Approximate values from a learned model for materials that may not exist:

Pt3Sn(111) on top of Ti-terminated Ti3AlC2(0001); ML-r²SCAN+rVV10 (remark: this method failed a lab check); separation work 5.1 J m⁻²
TiAl(101) on HfC(001) (rock salt structure); ML-r²SCAN+rVV10 (remark: this method failed a lab check); separation work 2.6 J m⁻²
Cu3Au(111) on top of Sc2Si2O7(110); ML-r²SCAN+rVV10 (remark: this method failed a lab check); separation work 0.7 J m⁻²
Tl(0001) on top of LiTaO3(11−20); ML-r²SCAN+rVV10 (remark: this method failed a lab check); separation work 0.4 J m⁻²
CoAl(110) on top of C-terminated W2C(110); ML-r²SCAN+rVV10 (remark: this method failed a lab check); separation work 3.3 J m⁻²
Pb(111) on TiO2(100) (rutile structure); ML-r²SCAN+rVV10 (remark: this method failed a lab check); separation work 0.4 J m⁻²
Au(111) on top of Li3PO4(010); ML-r²SCAN+rVV10 (remark: this method failed a lab check); separation work 0.5 J m⁻²
Sc(0001) on top of anatase-structured TiO2(001); ML-r²SCAN+rVV10 (remark: this method failed a lab check); separation work 3.3 J m⁻²
V(110) on top of TiC(001); ML-r²SCAN+rVV10 (remark: this method failed a lab check); separation work 4.2 J m⁻²
Tl(0001) on top of VSi-terminated V3Si(001); ML-r²SCAN+rVV10 (remark: this method failed a lab check); separation work 1.8 J m⁻²
TiN(001) on top of TaB(101); ML-r²SCAN+rVV10 (remark: this method failed a lab check); separation work 2.5 J m⁻²
Co(0001) on Sr-ended SrVO3(001) (cubic perovskite structure); ML-r²SCAN+rVV10 (remark: this method failed a lab check); separation work 1.2 J m⁻²
TiAl(101) on top of SnO2(101); ML-r²SCAN+rVV10 (remark: this method failed a lab check); separation work 4.1 J m⁻²
Pd(111) on N-ended Ta2N(−12−11) (ε-Fe2N structure); ML-r²SCAN+rVV10 (remark: this method failed a lab check); separation work 3.9 J m⁻²
RuAl(110) on top of B-terminated VB2(0001); ML-r²SCAN+rVV10 (remark: this method failed a lab check); separation work 4.5 J m⁻²
Ca(111) on top of LaB6(111); ML-r²SCAN+rVV10 (remark: this method failed a lab check); separation work 1.5 J m⁻²